Surrogate-model predictions

ML-predicted HSE06 gives a nearest-neighbor pair of substitutional Sn on the Hf sublattice and K substituting for Hf in polar orthorhombic HfO2 (remark: shallow levels aren't counted) a +1/0 level relative to the VBM of 0.99 eV.